{"formula": "Pb2BaTeO6", "sg": "#12", "case": "(1 1 0) slab", "xc": "ML-r2SCAN+U", "ionization energy [eV]": 4.82}